Surrogate-model predictions

* tetragonal Ba$_2$ZrO$_4$(001) covered by tetragonal V$_5$Si$_3$(100): ML-predicted r2SCAN+rVV10 (remark: this method failed a lab check: work of separation) interface separation energy 1.54 J m⁻²